Estimated by a model fitted to DFT

Pmn21 TaIrTe4(001) on P63/mmc Nd(0001)
functional: ML-estimated r2SCAN+rVV10
work of separation W_sep: 1.78 J/m2